The ML-estimated ionisation energy characteristic of Ge2S3 is 5.61 eV.